formula	space group	method	second-order elastic constant C33 [GPa]
ZnCr4V5	P4/mmm	ML-r²SCAN	226